Estimates from a network trained on simulations for known or invented materials (not simulated directly):

## Fm-3m KI(100) on R-3c InBO3(10-11)
ML-r²SCAN+rVV10 with HSE06 band edges results
valence band offset (KI relative to InBO₃): 1.33 eV

## Pm3̄m RbAu (110) grown on Cmce LaOS (111)
ML-r²SCAN+rVV10 with HSE06 band edges results
valence band offset (RbAu relative to LaOS): 0.64 eV

## Fm-3m Xe(100) on Pnma SrGd2O4(001), fit 2
ML-r²SCAN+rVV10 with HSE06 band edges results
remark: 4f levels left out
valence band offset (Xe relative to SrGd₂O₄): -2.15 eV

## F4̄3m GaN (111)A grown on Pnma SrHfO₃ (010), fit 2
ML-r²SCAN+rVV10 with HSE06 band edges results
valence band offset (GaN relative to SrHfO₃): 1.04 eV